A fitted model's guesses (not simulated directly)

Q: What does an ML model of a learned potential give for As0.25Sb0.05Te0.33Se0.37 glass?
A: The mass density is 4.95 g cm⁻³.

Q: What does an ML model of a learned potential give for amorphous Si78V22 oxide?
A: The mass density is 2.42 g cm⁻³.

Task: estimate the ML model of a learned potential result for Ga0.21Sb0.15Te0.39Se0.25 glass.
Answer: mass density 5.30 g cm⁻³

Task: estimate the ML model of a learned potential result for SiScTiOxNy glass (Si:Sc:Ti = 54:37:9, O:N = 69:31).
Answer: mass density 3.14 g cm⁻³

Q: What does an ML model of a learned potential give for melt-quenched amorphous Al₂O₃–SrO–SiO₂ (31.6 mol% Al₂O₃, 35.5 mol% SrO, 32.9 mol% SiO₂)?
A: The mass density is 3.19 g cm⁻³.

Q: What does an ML model of a learned potential give for As0.38Sb0.12Se0.5 glass?
A: The mass density is 4.53 g cm⁻³.

Q: What does an ML model of a learned potential give for SiTiOxNy glass (Si:Ti = 55:45, O:N = 68:32)?
A: The mass density is 3.28 g cm⁻³.

Task: estimate the ML model of a learned potential result for amorphous Si43Al34Sc23 oxide.
Answer: mass density 2.73 g cm⁻³

Q: What does an ML model of a learned potential give for Si0.51Mg0.27Sr0.22O1.51 glass?
A: The mass density is 3.05 g cm⁻³.

Q: What does an ML model of a learned potential give for Ga0.12As0.16Te0.72 glass?
A: The mass density is 5.46 g cm⁻³.

Q: What does an ML model of a learned potential give for As0.32Sb0.07Se0.61 glass?
A: The mass density is 4.41 g cm⁻³.

Q: What does an ML model of a learned potential give for Ge0.3Te0.54Se0.16 glass?
A: The mass density is 5.03 g cm⁻³.

Q: What does an ML model of a learned potential give for amorphous Sb42Ti33Sr25 oxide?
A: The mass density is 4.51 g cm⁻³.

Task: estimate the ML model of a learned potential result for Si0.13As0.26Se0.42S0.19 glass.
Answer: mass density 3.36 g cm⁻³

Q: What does an ML model of a learned potential give for Ga0.27Sb0.06Te0.67 glass?
A: The mass density is 5.39 g cm⁻³.

Q: What does an ML model of a learned potential give for AlSiLaOxNy glass (Al:Si:La = 65:23:12, O:N = 90:10)?
A: The mass density is 3.36 g cm⁻³.

Task: estimate the ML model of a learned potential result for Ge0.39Te0.22Se0.39 glass.
Answer: mass density 4.70 g cm⁻³

Task: estimate the ML model of a learned potential result for Al0.4Ta0.32Si0.28O1.96 glass.
Answer: mass density 4.18 g cm⁻³

Q: What does an ML model of a learned potential give for amorphous Si55Ta28Al17 oxide?
A: The mass density is 3.61 g cm⁻³.

Task: estimate the ML model of a learned potential result for Sb0.05Se0.05S0.9 glass.
Answer: mass density 2.32 g cm⁻³

Task: estimate the ML model of a learned potential result for AlSiOxNy glass (Al:Si = 53:47, O:N = 64:36).
Answer: mass density 2.82 g cm⁻³

Task: estimate the ML model of a learned potential result for amorphous Si67Ti14Al14Mg5 oxide.
Answer: mass density 2.38 g cm⁻³

Task: estimate the ML model of a learned potential result for Si0.66La0.28Y0.06O1.83 glass.
Answer: mass density 3.65 g cm⁻³

Task: estimate the ML model of a learned potential result for Al0.41Mg0.25Ta0.2Si0.14O1.645 glass.
Answer: mass density 4.17 g cm⁻³

Task: estimate the ML model of a learned potential result for As0.09Sb0.15Te0.64Se0.12 glass.
Answer: mass density 5.71 g cm⁻³

Task: estimate the ML model of a learned potential result for ScTaSiOxNy glass (Sc:Ta:Si = 46:27:27, O:N = 77:23).
Answer: mass density 4.92 g cm⁻³

Task: estimate the ML model of a learned potential result for Si0.77Sc0.17Al0.06O1.885 glass.
Answer: mass density 2.39 g cm⁻³

Q: What does an ML model of a learned potential give for melt-quenched amorphous Al₂O₃–Ta₂O₅–TiO₂ (37.7 mol% Al₂O₃, 37.7 mol% Ta₂O₅, 24.6 mol% TiO₂)?
A: The mass density is 5.19 g cm⁻³.

Task: estimate the ML model of a learned potential result for amorphous Mg41Re26Si18Y15 oxide.
Answer: mass density 4.26 g cm⁻³

Q: What does an ML model of a learned potential give for amorphous Sb22Ge7Si11Te60?
A: The mass density is 5.30 g cm⁻³.

Task: estimate the ML model of a learned potential result for amorphous Si86Al14 oxynitride with 35% N.
Answer: mass density 2.62 g cm⁻³

Q: What does an ML model of a learned potential give for Ga0.31Sb0.23Te0.46 glass?
A: The mass density is 5.50 g cm⁻³.